These calculated values have been blurred a little, so none is exact

θ-aluminium oxide, interstitial argon (Ar_i) diffusion, charge state 0 by approximate DFT-HSE06 => migration barrier along [0 1 0] 0.13 eV
monoclinic hafnium dioxide, (Ba_Hf + F_i) complex by approximate DFT-HSE06 (remark: Ba_Hf–F_i can rearrange into a lower defect) => transition level ε(-3/-1) measured from the VBM 2.23 eV
bixbyite indium sesquioxide, (W_In + Zr_In) complex by approximate DFT-HSE06 => E_b (neutral pair from neutral constituents, positive if bound) -0.42 eV
wurtzite GaN (P63mc), Ca on Ga's site next to Sn on Ga's site by approximate DFT-HSE06 => E_b (Ca_Ga[0] + Sn_Ga[+1] → (Ca_Ga–Sn_Ga)[+1], positive if bound) 0.13 eV
diamond cubic elemental silicon (Fd-3m), (Sb_Si + C_i) complex by approximate DFT-HSE06 => transition level ε(0/+1) measured from the VBM 0.74 eV
wurtzite aluminium nitride (P63mc), (Hf_Al + Hf_Al) complex by approximate DFT-HSE06 => transition level ε(-1/0) measured from the VBM 5.26 eV
β-gallia, interstitial phosphorus (P_i) diffusion, charge state +3 by approximate DFT-r2SCAN => migration barrier along [0 1 0] 2.21 eV
rhombohedral yttrium oxide fluoride, interstitial manganese (Mn_i) diffusion, charge state +3, unpaired electrons: 4 by approximate DFT-HSE06 (remark: r2SCAN's barrier changed by +0.32 eV from the smaller supercell to the larger, so it may not be converged in the cell's size; In r2SCAN a form with the displaced host atom further from the guest, or the host further rearranged, lies up to 0.4 eV below the lowest compact form; In r2SCAN the search met a form with two or more host atoms on other elements' sites, 2.9 eV under the path's top; The r2SCAN search in 96 sites also met a path whose top is at only about 2.0 eV; The lowest form's or the saddle's largest moves, in the smaller cell and then in HSE06, add up to over 0.8 Å, so HSE06's value is less sure) => 2D migration barrier in the (0 0 1) plane 3.01 eV
wurtzite zinc monoxide, (Li_Zn + S_O) complex by approximate DFT-HSE06 (remark: a level of Li_Zn(0) may be missing; Li_Zn probably holds its hole too weakly here) => E_b (neutral pair from neutral constituents, positive if bound) 0.41 eV
4H-SiC (P63mc), Sc on Si's site next to interstitial O by approximate DFT-HSE06 => transition level ε(0/+1) measured from the VBM 0.22 eV
α-quartz SiO2 (P3221), P on Si's site next to interstitial H by approximate DFT-HSE06 (remark: the host may rearrange around P_Si–H_i(-2)) => E_b (Fermi energy at the conduction band edge, positive if bound) 0.43 eV
monoclinic zirconium oxide (P21/c), (Si_Zr + Ta_Zr) complex by approximate DFT-HSE06 => E_b (Si_Zr[0] + Ta_Zr[+1] → (Si_Zr–Ta_Zr)[+1], positive if bound) 0.19 eV
zinc-blende CdTe (F-43m), As on Te's site next to In on Cd's site by approximate DFT-HSE06 => E_b (As_Te[-1] + In_Cd[+1] → (As_Te–In_Cd)[0], positive if bound) 0.25 eV
ordered Hf0.5Zr0.5O2 (Pc), (Al_Zr + Sc_Hf) complex, atomically ordered alloy by approximate DFT-HSE06 (remark: the host may rearrange around Al_Zr–Sc_Hf(0); Al_Zr–Sc_Hf can rearrange into a lower defect) => transition level ε(-2/0) measured from the VBM 1.53 eV
ordered zincblende Si0.5Ge0.5, interstitial zinc (Zn_i) diffusion, charge state 0 by approximate DFT-r2SCAN => three-dimensional migration energy 1.28 eV
ZrSiO4 (I41/amd), Al on Si's site next to interstitial H by approximate DFT-HSE06 => transition level ε(0/+1) measured from the VBM 0.63 eV
zincblende aluminium arsenide, (Te_As + V_Al) complex by approximate DFT-HSE06 (remark: v_Al can rearrange into a lower defect) => E_b (Te_As[+1] + V_Al[-3] → (Te_As–V_Al)[-2], positive if bound) 1.67 eV
InGaAs2 (P-4m2), Cl migration by the interstitial mechanism, ordered zinc-blende, charge +1 by approximate DFT-r2SCAN => 2D migration barrier in the (0 0 1) plane 1.5 eV
BeO (P63mc), Mg migration by the vacancy mechanism, wurtzite, on Be's site, paired with a vacancy of Be, charge -2 by approximate DFT-r2SCAN => 2D migration barrier in the (0 0 1) plane 1.9 eV